Values estimated by a neural network (not simulated directly).

Calculations on K7LiMn2Sb7Cl34 in P2_1 with ML-r²SCAN+rVV10 yield a hole effective mass m_h* of 8.0 m0.